Output of a DFT surrogate for materials that may not exist

ML-r2SCAN meta-GGA predicts that an isolated Al solute atom in fcc Os has a heat of solution from its element of -0.5 eV.